- Mg2Cr6Y [P4/mmm, no. 123], (113) surface: ML-r²SCAN electron work function 3.70 eV
- PtZr2Ge4 [Cmcm, no. 63], (130) surface: ML-r²SCAN electron work function 4.34 eV
- Pd6Ni2Te [Cmmm, no. 65], (001) surface: ML-PBEsol electron work function 4.72 eV
- TiPt4Cu [P-6m2], (11-22) surface: ML-r²SCAN electron work function 5.01 eV
- AlPdNiHf [P-3m1, no. 164], (0001) surface: ML-PBEsol electron work function 4.01 eV
- Ga3Pt12W [P4/mmm, no. 123], (001) surface: ML-r²SCAN electron work function 4.73 eV
- Ag4Te3Zr [Cmmm], (110) surface: ML-r²SCAN+rVV10 electron work function 4.62 eV
- Al3Dy2Ge4 [P21/c, no. 14], (10-2) surface: ML-r²SCAN electron work function 3.98 eV
- TlAu4Se3 [P4/mmm], (100) surface: ML-r²SCAN electron work function 5.01 eV
- MnP2 [I4/mmm], (411) surface: ML-r²SCAN electron work function 4.95 eV
- ScGaMn2 [Fm-3m, no. 225], (110) surface: ML-r²SCAN electron work function 3.91 eV
- BaY3S [Pnma, no. 62], (101) surface: ML-r²SCAN electron work function 2.66 eV